Estimated by a model fitted to DFT

estimated r²SCAN+rVV10 run on Nb(110) on V-terminated V3Si(111) (remark: this method has passed no lab check, and failed one on pairs that react) finished: W_sep = 4.35 J/m2
estimated r²SCAN+rVV10 run on SrSnO3(001) (Pnma) covered by CdS(110) (F-43m) finished: W_sep = 1.3 J/m2
estimated r²SCAN+rVV10 run on Cmcm VB(010) on P41212 Ti5Si4(101) finished: W_sep = 4.82 J/m2
estimated r²SCAN+rVV10 run on Cmc21 MoP2(111) on Fm-3m Ca(100) finished: W_sep = 2.1 J/m2
estimated r²SCAN+rVV10 run on I41/amd Mo2N(101) on I4/mcm Mo5Ge3(100) finished: W_sep = 3.77 J/m2
estimated r²SCAN+rVV10 run on GaSe(0001) (P-6m2) covered by MoC(11-20) (P-6m2) (remark: this method failed a lab check: work of separation) finished: W_sep = 0.72 J/m2
estimated r²SCAN+rVV10 run on CoCr2O4(110) (Fd-3m) covered by NaBr(110) (Fm-3m) finished: W_sep = 0.76 J/m2
estimated r²SCAN+rVV10 run on Nd2O2Se(0001) (P-3m1) covered by W(100) (Pm-3n) (remark: this method failed a lab check: work of separation) finished: W_sep = 2.1 J/m2
estimated r²SCAN+rVV10 run on Pm-3m YMg(100) on Imm2 Cu2GeTe3(101) finished: W_sep = 2.83 J/m2
estimated r²SCAN+rVV10 run on LaPd3(111) (Pm-3m) covered by ScB12(111) (Fm-3m) finished: W_sep = 3.17 J/m2
estimated r²SCAN+rVV10 run on AgGaSe2(101) (I-42d) covered by LaS(100) (Fm-3m) (remark: this method failed a lab check: work of separation) finished: W_sep = 1.29 J/m2
estimated r²SCAN+rVV10 run on NaCl(100) (Fm-3m) covered by Hf3Ge2(111) (P4/mbm) (remark: this method failed a lab check: work of separation) finished: W_sep = 0.51 J/m2